Estimates, from a fitted model

# ML-estimated refraction index; ML-estimated thermal conductivity [W/(m K)]; ML-estimated Debye temperature Θ_D [kelvins]
Ca₃In₂CuO₇: 2.05, 2.61, 424
K₂FePtBr₉: 2.10, 0.70, 126
CsBi(SO₄)₂: 1.73, 1.21, 258
Sr₂ZrInO₆ (P2₁/c): 1.98, 3.77, 477
KNiBr3: 1.85, 1.01, 159
BiS₃O₉F₃: 1.63, 1.21, 255
Ag₂Zn₂S₃O₁₂: 1.69, 1.40, 337
KAl₄BC₄: 2.53, 9.5, 673
La₂ZrO₅: 2.04, 3.22, 416
N2BaScF7: 1.49, 1.10, 246
K₂Cr₃Cd₂O₁₂: 1.92, 2.02, 295
K₂Sr(SiS₃)₂ (R3̄m): 1.98, 0.97, 246
Na₂SrC₂O₆: 1.57, 1.43, 385
Te₀.₈S₀.₂: 4.58, 1.28, 153
LiClF₄: 1.43, 1.13, 224
Rb2GeCl6: 1.67, 0.91, 166